A fitted model's guesses for materials that may not exist (not simulated directly):

Formula	Method	Remark	Mean bond length [Å]
non-crystalline Si-La-Al-O-N (cation ratio Si:La:Al = 79:18:3, N/(N+O) = 0.56)	ML-r2SCAN+rVV10	a learned potential made the glass	1.953